Surrogate-model predictions for real and hypothetical materials (not simulated directly):

| Compound | Space group | System | Functional | Work function [eV] |
|---|---|---|---|---|
| ZrMoO4 | P-421m | (100) surface | ML-r2SCAN | 4.93 |
| TaNbGe2As6 | Pm | (102) slab | ML-r2SCAN+rVV10 | 4.85 |
| Sc6Cu2Sn | Immm | (010) slab | ML-r2SCAN | 3.15 |
| Sm2WN3 | Immm | (110) slab | ML-r2SCAN | 2.94 |